# Learned estimates of DFT results for possibly hypothetical materials (not simulated directly)

PtNSbO6 [P42nm] | ML-r²SCAN+U and PBEsol+U | hydrostatic piezoelectric strain coefficient (magnitude): 0.28 pC/N
CdZnSO [I4̄2d, No. 122] | ML-r²SCAN+rVV10 and r²SCAN | hydrostatic piezoelectric strain coefficient (magnitude): 0.00 pC/N
Pb₂K₂IClO₁₂ [P1, No. 1] | ML-r2SCAN | hydrostatic piezoelectric strain coefficient (magnitude): 4.85 pC/N
Rh₂GeS₅ [C2, No. 5] | ML-r²SCAN+rVV10 and r²SCAN | hydrostatic piezoelectric strain coefficient (magnitude): 1.65 pC/N
CdBe₂S₃ [Fdd2, No. 43] | ML-r2SCAN | hydrostatic piezoelectric strain coefficient (magnitude): 0.34 pC/N
SnMgCu₂Te₄ [I4̄2m, No. 121] | ML-r²SCAN+rVV10 and r²SCAN | hydrostatic piezoelectric strain coefficient (magnitude): 0.00 pC/N
HgMgS2 [I-42d] | ML-r²SCAN+rVV10 and r²SCAN | hydrostatic piezoelectric strain coefficient (magnitude): 0.07 pC/N
Au2SiS3 [Cmc21] | ML-r²SCAN+rVV10 and r²SCAN | hydrostatic piezoelectric strain coefficient (magnitude): 2.53 pC/N
CdCu₂GeTeS₃ [Cm, No. 8] | ML-r2SCAN | hydrostatic piezoelectric strain coefficient (magnitude): 0.86 pC/N
Al₅P₃Se₃ [Pmm2, No. 25] | ML-r2SCAN | hydrostatic piezoelectric strain coefficient (magnitude): 0.65 pC/N
Zn₂GeSiP₄ [I4̄, No. 82] | ML-r2SCAN | hydrostatic piezoelectric strain coefficient (magnitude): 0.01 pC/N
BiRhTi [P4̄c2, No. 116] | ML-r2SCAN | hydrostatic piezoelectric strain coefficient (magnitude): 0.00 pC/N
MgBiO₂Cl [R3c, No. 161] | ML-r2SCAN | hydrostatic piezoelectric strain coefficient (magnitude): 14.13 pC/N
Ga₂In₂Tl₃Ge₂AsS₆ [Pc, No. 7] | ML-r²SCAN+rVV10 and r²SCAN | hydrostatic piezoelectric strain coefficient (magnitude): 3.46 pC/N
CsPo [R3m, No. 160] | ML-r²SCAN+rVV10 and r²SCAN | hydrostatic piezoelectric strain coefficient (magnitude): 3.39 pC/N
sodium ozonide (NaO₃) [Imm2, No. 44] | ML-r²SCAN and HSE06 | hydrostatic piezoelectric strain coefficient (magnitude): 3.34 pC/N
MgAuO₂F [P4mm, No. 99] | ML-r2SCAN | hydrostatic piezoelectric strain coefficient (magnitude): 2.98 pC/N
AlIrMnTa [F4̄3m, No. 216] | ML-r2SCAN | hydrostatic piezoelectric strain coefficient (magnitude): 0.01 pC/N
indium(II) sulfide (InS) [P6̄m2, No. 187] | ML-r²SCAN+rVV10 and r²SCAN | hydrostatic piezoelectric strain coefficient (magnitude): 0.63 pC/N
AlLa₃O₆ [Cmc2₁, No. 36] | ML-r²SCAN and HSE06 | hydrostatic piezoelectric strain coefficient (magnitude): 0.78 pC/N
Ag3RbF8 [P1] | ML-PBEsol+U | hydrostatic piezoelectric strain coefficient (magnitude): 3.01 pC/N
Nb2Ru2GaSb [I-42d] | ML-r2SCAN | hydrostatic piezoelectric strain coefficient (magnitude): 0.04 pC/N
ZrSc₂SrO₆ [R3, No. 146] | ML-r2SCAN | hydrostatic piezoelectric strain coefficient (magnitude): 4.45 pC/N
SrLaAsSe [R3m] | ML-r²SCAN+rVV10 and r²SCAN | hydrostatic piezoelectric strain coefficient (magnitude): 0.35 pC/N